Surrogate-model predictions

At the ML-estimated r2SCAN level, Co migration by the interstitial mechanism in Ge in Fd-3m (diamond-cubic, charge 0) shows a migration barrier of 0.13 eV.
According to ML-HSE06, arsenic diffusing interstitially in tetragonal ZrO2 in P4_2/nmc (-1 charge state) has a migration barrier of 0.9 eV.